Estimated by a model fitted to DFT

Q: What does estimated r2SCAN+rVV10 give for cubic HfN(100) deposited on tetragonal WB(112)?
A: The work of separation is 3.61 J/m².

Task: estimate the estimated r2SCAN+rVV10 result for B2 PrHg(111) deposited on cubic HfRu(100).
Answer: work of separation 3.35 J/m²

Q: What does estimated r2SCAN+rVV10 give for CrB-type TaB(010) deposited on cubic MgAu(100)?
A: The work of separation is 4.1 J/m².

Q: What does estimated r2SCAN+rVV10 give for tetragonal MoSi2(110) deposited on cubic ZnS(111)B (remark: this method failed a lab check: work of separation)?
A: The work of separation is 1.14 J/m².

Q: What does estimated r2SCAN+rVV10 give for kesterite-type Cu2ZnSnS4(100) deposited on rhombohedral NdAlO3(01-12)?
A: The work of separation is 1.1 J/m².

Task: estimate the estimated r2SCAN+rVV10 result for tetragonal Ti2N(110) deposited on cubic BAs(111)B (remark: this method failed a lab check: work of separation).
Answer: work of separation 3.85 J/m²

Q: What does estimated r2SCAN+rVV10 give for cubic TbHg(100) deposited on tetragonal BaTiO3(110) (remark: this method failed a lab check: work of separation)?
A: The work of separation is 2.09 J/m².

Task: estimate the estimated r2SCAN+rVV10 result for orthorhombic AlTaO4(010) deposited on rhombohedral CaCN2(11-20).
Answer: work of separation 0.86 J/m²

Task: estimate the estimated r2SCAN+rVV10 result for D0a Cu3Al(001) deposited on tetragonal Co2B(101).
Answer: work of separation 3.39 J/m²

Task: estimate the estimated r2SCAN+rVV10 result for I-42d SiO2(001) on R-3m BaSiF6(10-10).
Answer: work of separation 1.35 J/m²

Task: estimate the estimated r2SCAN+rVV10 result for hexagonal Mo2GaC(0001) deposited on hexagonal PtSn(10-10).
Answer: work of separation 3.04 J/m²

Task: estimate the estimated r2SCAN+rVV10 result for CaCu5-type YCo5(0001) deposited on cubic HfO2(111) (remark: this method failed a lab check: work of separation).
Answer: work of separation 1.4 J/m²

Task: estimate the estimated r2SCAN+rVV10 result for cubic TmMg(110) deposited on tetragonal InGaSb2(001) [zincblende (100)] (remark: this method failed a lab check: work of separation).
Answer: work of separation 2.05 J/m²

Q: What does estimated r2SCAN+rVV10 give for hexagonal LiPd(0001) deposited on SnSe(100) [Pnma] (remark: this method failed a lab check: work of separation)?
A: The work of separation is 1.29 J/m².

Q: What does estimated r2SCAN+rVV10 give for monoclinic TaAs2(10-1) deposited on CsCl-type YbPd(110)?
A: The work of separation is 1.91 J/m².

Q: What does estimated r2SCAN+rVV10 give for P63/mmc Zr(10-11) on Immm LiC(101) (remark: this method failed a lab check: work of separation)?
A: The work of separation is 2.23 J/m².